Machine-learning estimates, not calculations

Q: What does ML-estimated hybrid DFT (HSE06) give for the (Mg_Ga + Naᵢ) complex in α-gallium nitride?
A: The binding energy (positive if they attract) (between neutral defects) is 3.68 eV.